Machine-learning estimates, not calculations

1. tetragonal Nb5Te4(100) deposited on cuprite Cu2O(110): surrogate r²SCAN+rVV10 (remark: this method failed a lab check: work of separation) work of separation 0.78 J/m²